ML-r2SCAN+rVV10 predicts that indium hafnium tin oxide glass (Hf/(In+Hf+Sn) = 0.42, Sn/(In+Hf+Sn) = 0.09) (remark: a learned potential made the glass) has a density ρ of 7.96 g/cc. ML-r2SCAN+rVV10 predicts that amorphous Hf34Nb32Al29Fe5 oxide (remark: a learned potential made the glass) has a density ρ of 6.01 g/cc. ML-r2SCAN+rVV10 predicts that amorphous Si56Ta22Mg18Ti4 oxide (remark: a learned potential made the glass) has a density ρ of 3.85 g/cc. ML-r2SCAN+rVV10 gives amorphous C54Hf27Fe19 oxide (remark: a learned potential made the glass) a density ρ of 5.07 g/cc. ML-r2SCAN+rVV10 predicts that amorphous Si86Co14 oxynitride with 75% N (remark: a learned potential made the glass) has a density ρ of 3.21 g/cc. ML-r2SCAN+rVV10 predicts that InBON glass (36 at.% In, 12 at.% B, 12 at.% O and 40 at.% N) (remark: a learned potential made the glass) has a density ρ of 6.13 g/cc. ML-r2SCAN+rVV10 gives hafnium yttrium lanthanum titanium oxide glass (Y/(Hf+Y+La+Ti) = 0.27, La/(Hf+Y+La+Ti) = 0.18, Ti/(Hf+Y+La+Ti) = 0.1) (remark: a learned potential made the glass) a density ρ of 7.21 g/cc. ML-r2SCAN+rVV10 gives titanium phosphorus oxide glass (P/(Ti+P) = 0.22) (remark: a learned potential made the glass) a density ρ of 3.47 g/cc. ML-r2SCAN+rVV10 gives tantalum lead oxide glass (Pb/(Ta+Pb) = 0.34) (remark: a learned potential made the glass) a density ρ of 7.94 g/cc. ML-r2SCAN+rVV10 predicts that amorphous Y57Ta43 oxide (remark: a learned potential made the glass) has a density ρ of 6.73 g/cc. ML-r²SCAN predicts that amorphous Ni40W43Cu10P7 (remark: a learned potential made the glass) has a density ρ of 14.23 g/cc. ML-r2SCAN+rVV10 gives SiLaNaON glass (24.6 at.% Si, 8.9 at.% La, 3.7 at.% Na, 59.7 at.% O and 3.1 at.% N) (remark: a learned potential made the glass) a density ρ of 3.55 g/cc. ML-r2SCAN+rVV10 predicts that Hf–Pb–P glass (42 at.% Hf, 22 at.% Pb and 36 at.% P) (remark: a learned potential made the glass) has a density ρ of 10.22 g/cc. ML-r2SCAN+rVV10 predicts that Ge–Te–S glass (23 at.% Ge, 36 at.% Te and 41 at.% S) (remark: a learned potential made the glass) has a density ρ of 4.03 g/cc. ML-r2SCAN+rVV10 gives AlLaYON glass (43.18 at.% Al, 1.36 at.% La, 0.91 at.% Y, 27.27 at.% O and 27.27 at.% N) (remark: a learned potential made the glass) a density ρ of 3.29 g/cc. ML-r2SCAN+rVV10 predicts that gallium tungsten zinc indium oxide glass (W/(Ga+W+Zn+In) = 0.2, Zn/(Ga+W+Zn+In) = 0.14, In/(Ga+W+Zn+In) = 0.14) (remark: a learned potential made the glass) has a density ρ of 5.79 g/cc. ML-r2SCAN+rVV10 gives amorphous Ge9P11Te61S19 (remark: a learned potential made the glass) a density ρ of 4.78 g/cc. ML-r2SCAN+rVV10 predicts that SiBaON glass (38 at.% Si, 2.4 at.% Ba, 22.1 at.% O and 37.5 at.% N) (remark: a learned potential made the glass) has a density ρ of 3.04 g/cc. ML-r2SCAN+rVV10 predicts that aluminum zirconium lanthanum oxide glass (Zr/(Al+Zr+La) = 0.09, La/(Al+Zr+La) = 0.06) (remark: a learned potential made the glass) has a density ρ of 3.69 g/cc. ML-r2SCAN+rVV10 predicts that silicon calcium sodium phosphorus oxide glass (Ca/(Si+Ca+Na+P) = 0.18, Na/(Si+Ca+Na+P) = 0.11, P/(Si+Ca+Na+P) = 0.09) (remark: a learned potential made the glass) has a density ρ of 2.49 g/cc. ML-r2SCAN+rVV10 gives silicon zirconium yttrium oxide glass (Zr/(Si+Zr+Y) = 0.23, Y/(Si+Zr+Y) = 0.19) (remark: a learned potential made the glass) a density ρ of 3.58 g/cc. ML-r2SCAN+rVV10 gives amorphous Nb87W13 oxide (remark: a learned potential made the glass) a density ρ of 4.18 g/cc. ML-r²SCAN gives amorphous Co80Zr15Cr5 (remark: a learned potential made the glass) a density ρ of 8.33 g/cc. ML-r2SCAN+rVV10 gives Ca–Ge–Se glass (24 at.% Ca, 27 at.% Ge and 49 at.% Se) (remark: a learned potential made the glass) a density ρ of 4.19 g/cc. ML-r2SCAN+rVV10 gives aluminum zinc oxide glass (Zn/(Al+Zn) = 0.15) (remark: a learned potential made the glass) a density ρ of 3.43 g/cc. ML-r2SCAN+rVV10 predicts that zirconium potassium boron silicon oxide glass (K/(Zr+K+B+Si) = 0.26, B/(Zr+K+B+Si) = 0.25, Si/(Zr+K+B+Si) = 0.16) (remark: a learned potential made the glass) has a density ρ of 3.30 g/cc. ML-r2SCAN+rVV10 gives SiAlBON glass (24 at.% Si, 8.6 at.% Al, 4.9 at.% B, 51.3 at.% O and 11.3 at.% N) (remark: a learned potential made the glass) a density ρ of 2.45 g/cc. ML-r2SCAN+rVV10 gives amorphous Nb34As22Ni8Te36 (remark: a learned potential made the glass) a density ρ of 6.30 g/cc. ML-r2SCAN+rVV10 gives amorphous Sb40Se30Te30 (remark: a learned potential made the glass) a density ρ of 5.55 g/cc. ML-r2SCAN+rVV10 gives Lu-Al-O glass (cation ratio Lu:Al = 84:16) (remark: a learned potential made the glass) a density ρ of 8.51 g/cc. ML-r2SCAN+rVV10 gives amorphous Hf92Ge8 oxynitride with 18% N (remark: a learned potential made the glass) a density ρ of 9.36 g/cc. ML-r2SCAN+rVV10 predicts that HfAlON glass (22 at.% Hf, 15.9 at.% Al, 51 at.% O and 11.2 at.% N) (remark: a learned potential made the glass) has a density ρ of 7.48 g/cc.